Estimated by a model fitted to DFT

bixbyite In2O3, S on O's site next to Ti on In's site / ML-predicted HSE06 / binding energy (positive if they attract) (S_O(+2) + Ti_In(+1) → S_O–Ti_In(+3)): -0.32 eV